The following values are all machine-learning estimates of the named functional's results, rather than calculations or measurements. Some random noise has been added.

The ML-predicted r2SCAN meta-GGA interfacial dopant segregation energy for a single antimony atom replacing Si at the interface that Si(001) forms with Ga₂O₃ (remark: an idealized interface; a learned potential made the glass) is -0.4 eV.
ML-predicted r2SCAN meta-GGA puts the interfacial dopant segregation energy for WSi₂ (MoSi2 type) on Si(001) with carbon at an interstitial site at the interface (remark: an idealized interface) at -2.5 eV.
For the segregation energy per atom (most stable interface position minus a position inside the semiconductor) for substitutional nitrogen on the Si site at the interface between EuSi₂ and Si(110) (remark: an idealized interface), the ML-predicted r2SCAN meta-GGA value is -3.92 eV.
In the case of the boron-on-Si substitution at the boundary between Si(001) and a film of Nb₃Pt (remark: an idealized interface), the segregation energy (final minus initial energy as the dopant leaves the semiconductor interior for the best interface site) from ML-predicted r2SCAN meta-GGA is -1.1 eV.
For Sn (white tin) on Si(110) with interstitial carbon at the interface (remark: an idealized interface), the interfacial segregation energy expected from ML-predicted r2SCAN meta-GGA is -1.6 eV.
As for a substitutional tellurium atom located at the Si(001)/Zr₆FeAl₂ boundary (remark: an idealized interface), the interface segregation energy with ML-predicted r2SCAN meta-GGA comes out at about -2.8 eV.
Here the interface segregation energy (referenced to the dopant inside the semiconductor, negative if the best interface site attracts it) for the Mg_Si substitutional defect at the plane of contact between Ru and Si(110) (remark: an idealized interface) is given by ML-predicted r2SCAN meta-GGA as -3.68 eV.
